# Machine-learning estimates for real and hypothetical materials

a-Hf₀.₈Nd₀.₂O₁.₉/GaN insulator-semiconductor interface | ML-r²SCAN with hybrid band edges (remark: a learned potential made the glass; this method failed a lab check; 4f levels left out) | CBM of Hf₀.₈Nd₀.₂O₁.₉ relative to GaN 1.83 eV
a-Mo₀.₆Hf₀.₄O₂/Ge insulator-semiconductor interface | ML-r²SCAN with hybrid band edges (remark: a learned potential made the glass; this method failed a lab check) | CBM of Mo₀.₆Hf₀.₄O₂ relative to Ge 1.27 eV
a-Si₀.₆Tm₀.₄O₁.₅/Si insulator-semiconductor interface | ML-r²SCAN with hybrid band edges (remark: a learned potential made the glass; this method failed a lab check; 4f levels left out) | CBM of Si₀.₆Tm₀.₄O₁.₅ relative to Si 2.18 eV
a-Si₀.₆Ti₀.₄O₂/GaN insulator-semiconductor interface | ML-r²SCAN with hybrid band edges (remark: a learned potential made the glass; this method failed a lab check) | CBM of Si₀.₆Ti₀.₄O₂ relative to GaN 1.83 eV
amorphous B2O3 on monolayer MoSe2 | ML-r²SCAN with hybrid band edges (remark: a learned potential made the glass; this method failed a lab check) | CBM of B₂O₃ relative to MoSe₂ 3.23 eV
a-B₀.₆Nb₀.₄O₁.₉/GaN insulator-semiconductor interface | ML-r²SCAN with hybrid band edges (remark: a learned potential made the glass; this method failed a lab check) | CBM of B₀.₆Nb₀.₄O₁.₉ relative to GaN 1.36 eV
amorphous Nd0.6Tm0.4O1.09N0.27 on GaN | ML-r²SCAN with hybrid band edges (remark: a learned potential made the glass; this method failed a lab check; 4f levels left out) | CBM of Nd₀.₆Tm₀.₄O₁.₀₉N₀.₂₇ relative to GaN 0.99 eV
amorphous Be0.6Zr0.4O1.4 on monolayer MoS2 | ML-r²SCAN with hybrid band edges (remark: a learned potential made the glass; this method failed a lab check) | CBM of Be₀.₆Zr₀.₄O₁.₄ relative to MoS₂ 2.61 eV
a-Hf₀.₆Sn₀.₄O₂/InAlAs₂ insulator-semiconductor interface | ML-r²SCAN with hybrid band edges (remark: a learned potential made the glass; this method failed a lab check) | CBM of Hf₀.₆Sn₀.₄O₂ relative to InAlAs₂ 0.35 eV
a-Ta₀.₉Sc₀.₁O₂.₄/Si insulator-semiconductor interface | ML-r²SCAN with hybrid band edges (remark: a learned potential made the glass; this method failed a lab check) | CBM of Ta₀.₉Sc₀.₁O₂.₄ relative to Si 0.68 eV
amorphous Ti0.7Al0.3O1.85 on monolayer WSe2 | ML-r²SCAN with hybrid band edges (remark: a learned potential made the glass; this method failed a lab check) | CBM of Ti₀.₇Al₀.₃O₁.₈₅ relative to WSe₂ -0.09 eV
a-Er₀.₇Al₀.₃O₀.₉₁N₀.₃₉/GaN insulator-semiconductor interface | ML-r²SCAN with hybrid band edges (remark: a learned potential made the glass; this method failed a lab check; 4f levels left out) | CBM of Er₀.₇Al₀.₃O₀.₉₁N₀.₃₉ relative to GaN 1.18 eV
a-As₀.₇B₀.₃O₂.₂/4H-SiC insulator-semiconductor interface | ML-r²SCAN with hybrid band edges (remark: a learned potential made the glass; this method failed a lab check) | CBM of As₀.₇B₀.₃O₂.₂ relative to 4H-SiC 1.46 eV
a-Dy₀.₇Si₀.₃O₁.₆₅/MoS₂ monolayer insulator-semiconductor interface | ML-r²SCAN with hybrid band edges (remark: a learned potential made the glass; this method failed a lab check; 4f levels left out) | CBM of Dy₀.₇Si₀.₃O₁.₆₅ relative to MoS₂ 3.30 eV
amorphous CaO on InGaAs2 | ML-r²SCAN with hybrid band edges (remark: a learned potential made the glass; this method failed a lab check) | CBM of CaO relative to InGaAs₂ 2.14 eV
a-Al₀.₅Er₀.₅O₁.₀₉N₀.₂₇/MoTe₂ monolayer insulator-semiconductor interface | ML-r²SCAN with hybrid band edges (remark: a learned potential made the glass; this method failed a lab check; 4f levels left out) | CBM of Al₀.₅Er₀.₅O₁.₀₉N₀.₂₇ relative to MoTe₂ 2.21 eV